Estimates, from a fitted model

Columns: ML-estimated formation enthalpy [eV/atom]; ML-estimated Debye temperature Θ_D [K]; ML-estimated melting point [K]; ML-estimated modulus of compression [GPa]
MnH6SO7 -1.38 383 610 35
CuAs2O6 -1.29 504 1200 120
CaBi6O10 -1.50 245 1200 59
Al0.7Ga0.3I -0.55 155 630 16
Cu3H2Br6Cl2 -0.50 147 430 13
Cr3F -0.81 460 1700 130
TaCaF7 -3.70 295 880 36
NbPt -0.62 363 2400 250